Machine-learning estimates, not calculations

I4/m Zr5Te4(100) on top of Pnma Ir2Si(001) | ML-r2SCAN+rVV10 | interfacial work of separation: 1.7 J/m^2